Values estimated by a neural network.

Crystal  Symmetry  System  Functional  VBM depth below vacuum [eV]
PbSn3O8(010)  P2  -  ML-r2SCAN+rVV10  7.58
NiTiTeO6  P312  (0001) surface  ML-r2SCAN+U  7.34